Estimates for ideal, clean interfaces

We ran estimated r²SCAN+rVV10 on tetragonal AlGaAs2(112) [zincblende (110)]/trigonal Si3N4(10-10) and found that its interface separation energy is 1.8 J/m². When hexagonal La(0001)/monoclinic TaAs2(10-1) is calculated with estimated r²SCAN+rVV10, the interface separation energy is 2.7 J/m². We ran estimated r²SCAN+rVV10 on orthorhombic LaGaO3(100)/cubic Na2S(110) and found that its interface separation energy is 1 J/m². When hexagonal TaSi2(10-10)/cubic GaP(110) is calculated with estimated r²SCAN+rVV10 (remark: this method failed a lab check: work of separation), the interface separation energy is 2 J/m². We ran estimated r²SCAN+rVV10 on Chevrel-phase Mo3Te4(11-20)/η′-Cu6Sn5(100) and found that its interface separation energy is 1 J/m². When tetragonal Sn(110)/cubic NaBr(100) is calculated with estimated r²SCAN+rVV10 (remark: this method failed a lab check: work of separation), the interface separation energy is 0.3 J/m². We ran estimated r²SCAN+rVV10 on Fm-3m Pt(110) on P42/mnm MgH2(110) (remark: this method failed a lab check: work of separation) and found that its interface separation energy is 2.7 J/m². When the Ti(0001)–TaN(110) (rock salt type) interface is calculated with estimated r²SCAN+rVV10 (remark: this method has passed no lab check, and failed one on pairs that react), the work of interfacial separation per unit area is 4.7 J/m². When P6/mmm AlB2(0001) on P63/mcm Sc5Ge3(10-10) is calculated with estimated r²SCAN+rVV10, the interface separation energy is 3.8 J/m². When bcc Mo(111)/cubic Si(100) is calculated with estimated r²SCAN+rVV10 (remark: this method failed a lab check: work of separation), the interface separation energy is 4.1 J/m². We ran estimated r²SCAN+rVV10 on P43212 Cu2S(101) on C2/m Sb2AsS2(20-1) and found that its interface separation energy is 0.7 J/m². When cubic SnTe(111)/orthorhombic YCuS2(001) is calculated with estimated r²SCAN+rVV10, the interface separation energy is 0.4 J/m². When P4/mmm TiAl(110) on I41/amd Sn(100) is calculated with estimated r²SCAN+rVV10, the interface separation energy is 2.2 J/m². We ran estimated r²SCAN+rVV10 on monoclinic Nb2Se3(10-1)/trigonal AgScSe2(0001) (remark: this method failed a lab check: work of separation) and found that its interface separation energy is 0.7 J/m². When P4/mmm BaNb7O9(001) on Fm-3m ZrO2(111) is calculated with estimated r²SCAN+rVV10 (remark: this method failed a lab check: work of separation), the interface separation energy is 1.5 J/m². We ran estimated r²SCAN+rVV10 on I4/mmm In(110) on Pm-3m CsAu(110) (remark: this method failed a lab check: work of separation) and found that its interface separation energy is 0.8 J/m².